Surrogate-model predictions

P6322 Ni3N(11-21) on Pmmn Ag3Sn(021) by surrogate r2SCAN+rVV10 => work of separation (WoS) 2.43 J m⁻²
P-3m1 TiSe2(0001) on P212121 GeF2(100) by surrogate r2SCAN+rVV10 (remark: this method failed a lab check: work of separation) => work of separation (WoS) 0.18 J m⁻²